Ir/3C-SiC(001) stack
functional: ML-DFT-r2SCAN
specific interfacial energy: 1.1 J/m^2

Ra2LaAsO6 in Fm-3m, point defect O_i
functional: ML-r2SCAN with HSE06 band edges
remark: further charges may be stable
acceptor level (0/-) above Ev: 2.8 eV

Zr3Cu4Ge6 (100) in I4/mmm
functional: ML-DFT-r2SCAN
OH adsorption energy (r2SCAN): -1.8 eV

monolayer Bi2Se3 on TaN(100)
functional: ML-r2SCAN+rVV10 with HSE06 band edges
remark: this method failed a lab check
electron injection barrier: -0.8 eV

Pa2NCl3 in Ibam, (110) surface
functional: ML-DFT-r2SCAN
surface energy γ: 0.3 J/m^2

Cd0.5Mg0.5S0.9375Se0.0625/Al0.125In0.875As heterojunction, strained to Ge (110)
functional: ML-HSE06 with spin–orbit coupling
remark: this method failed a lab check
conduction-band edge of In0.875Al0.125As above that of Cd0.5Mg0.5S0.9375Se0.0625: -0.4 eV

monolayer Sb2Te3 on Ru(0001)
functional: ML-r2SCAN+rVV10
unrelaxed work of adhesion: 2.0 J/m^2

C9H27Si3Sb in R32
functional: ML-r2SCAN+rVV10
effective mass (holes): 8 m_e